Estimated by a model fitted to DFT

diamond cubic elemental silicon (Fd-3m), Pd–Se defect pair (Pd_Si–Se_Si) by estimated HSE06 hybrid DFT (remark: shallow levels aren't counted) -> E(+1/0) - E_VBM 0.71 eV
A-lanthanum sesquioxide, Cl–Sn defect pair (Cl_O–Sn_La) by ML-predicted HSE06 hybrid DFT -> E_bind ((Cl_O–Sn_La)•• formed from Cl_O• + Sn_La•, positive if bound) 0.67 eV
ferroelectric orthorhombic hafnium(IV) oxide, Ti–W defect pair (Ti_Hf–W_Hf) by surrogate HSE06 hybrid DFT (remark: shallow levels aren't counted) -> E_CBM - E(+1/0) 2.59 eV
Si₂N₂O (disilicon dinitride oxide) (Cmc2₁), Ruᵢ migration, orthorhombic, triply positive by ML-estimated HSE06 hybrid DFT -> migration barrier 0.95 eV
alpha-gallium mononitride, As–B defect pair (As_Ga–B_Ga) by surrogate HSE06 hybrid DFT -> E_bind (Fermi level at the valence band maximum, positive if bound) 0.16 eV
BAs (F-43m), Ti migration by the interstitial mechanism, zinc-blende, charge +2 by ML-r2SCAN meta-GGA -> migration barrier 2.55 eV
SiO₂ (silicon(IV) oxide) (P3₂21), interstitial vanadium diffusion, α-quartz, singly positive by estimated r2SCAN meta-GGA -> migration barrier 0.71 eV
ZrO₂ (zirconium(IV) oxide) (P4₂/nmc), Auᵢ migration, tetragonal, singly positive by estimated r2SCAN meta-GGA -> migration barrier 1.08 eV
3C-SiC (F-43m), B on Si's site next to Sr on Si's site by surrogate HSE06 hybrid DFT -> E_bind ((B_Si–Sr_Si)• formed from B_Si× + Sr_Si•, positive if bound) 1.65 eV
InGaZnO₄ (indium gallium zinc oxide) (P2/m), Al–Be defect pair (Al_Ga–Be_In), ordered alloy by surrogate HSE06 hybrid DFT (remark: shallow levels aren't counted) -> E_CBM - E(0/-1) 2.19 eV
beta-Ga2O3 (C2/m), Ta on Ga's site next to interstitial Be by surrogate HSE06 hybrid DFT -> E_bind ((Ta_Ga–Beᵢ)••• formed from Ta_Ga• + Beᵢ••, positive if bound) -0.77 eV
2H-WSe2 (P63/mmc), Be on W's site next to a vacancy of W by surrogate HSE06 hybrid DFT -> E_bind ((Be_W–V_W)′′′ formed from Be_W′′ + V_W′, positive if bound) 0.47 eV
WS2 (P63/mmc), Sc migration by the interstitial mechanism, bulk 2H, charge +3 by ML-predicted r2SCAN meta-GGA -> migration barrier 1.33 eV
HfZrO4 (Pc), Al on Zr's site next to interstitial Na, an ordered alloy by ML-predicted HSE06 hybrid DFT (remark: shallow levels aren't counted) -> E(+1/0) - E_VBM 0.74 eV
zinc-blende Si₀.₅Ge₀.₅ (F-43m), Ca–P defect pair (Ca_Si–P_Si), ordered alloy by ML-predicted HSE06 hybrid DFT -> E_bind (neutral pair from neutral constituents, positive if bound) 1.29 eV
alpha-quartz germanium(IV) oxide, Mn–S defect pair (Mn_Ge–S_O) by ML-HSE06 hybrid DFT -> E_bind ((Mn_Ge–S_O)′ formed from Mn_Ge′ + S_O×, positive if bound) 0.54 eV